Estimates for ideal, clean interfaces

ML-estimated r2SCAN+rVV10 predicts that LiI (111) deposited on cubic GeTe (110) has an interfacial work of separation of 0.29 J m⁻². ML-estimated r2SCAN+rVV10 gives LaH2 (111) deposited on PtSn (10-10) an interfacial work of separation of 1.5 J m⁻². ML-estimated r2SCAN+rVV10 predicts that fcc Co (100) deposited on SmRh (100) has an interfacial work of separation of 3.84 J m⁻². ML-estimated r2SCAN+rVV10 predicts that MnPt (101) deposited on TmIn3 (111) has an interfacial work of separation of 2.57 J m⁻². ML-estimated r2SCAN+rVV10 predicts that Im-3m K(111) on Pnma SrIn2O4(100) (remark: this method failed a lab check: work of separation) has an interfacial work of separation of 1.61 J m⁻². ML-estimated r2SCAN+rVV10 gives Pm-3m PrMg(110) on P31c Si3N4(10-10) (remark: this method failed a lab check: work of separation) an interfacial work of separation of 3.08 J m⁻². ML-estimated r2SCAN+rVV10 predicts that Y3Ge5 (010) deposited on NbRu (101) has an interfacial work of separation of 2.92 J m⁻². ML-estimated r2SCAN+rVV10 predicts that Ge (110) deposited on BaMoO4 (001) has an interfacial work of separation of 0.5 J m⁻².